Read every value below as a machine-learned estimate of what the stated method would give, not as a calculation or measurement. Some random noise has been added.

The surrogate HSE06 number for the pairing energy (isolated neutral defects minus neutral pair, positive if bound) of substitutional Zn directly beside substitutional P on the Ge site in germanium is about 1.4 eV.
Here the pair binding energy for the first-neighbour pair formed by substitutional Zn and a single Ru interstitial in germanium (remark: all defects neutral) is given by surrogate HSE06 as 1.86 eV.
What does surrogate HSE06 give for the neutral-state binding energy of a single Mn interstitial paired with Al occupying one Ge site at nearest-neighbour distance in SiGe? about 1.2 eV.
The entry for a dopant-vacancy complex of composition BiBe2V in germanium records the surrogate HSE06 total binding energy (energy released on assembling the neutral cluster from isolated neutral defects) as 3.3 eV.
The predicted pair stabilization energy (energy saved by combining two neutral defects into a neutral complex) for the nearest-neighbour configuration of the Ag_i defect and an interstitial Li atom in germanium, using surrogate HSE06, is about 0.72 eV.
In the surrogate HSE06 description of the nearest-neighbour pair of one Ni atom in an interstitial position and an interstitial Zr atom in Si (Fd-3m) (remark: all defects neutral), the pair binding energy is 1.2 eV.
